Machine-learning estimates, not calculations

| Formula | Theory | Work of separation W_sep [J/m2] |
|---|---|---|
| Ccce AuSn4(010)/Pm-3m Cu3Au(111) junction | estimated r²SCAN+rVV10 | 1.77 |
| R-3m Pt2Te3(0001)/Cmcm HfTe5(010) junction | estimated r²SCAN+rVV10 | 0.26 |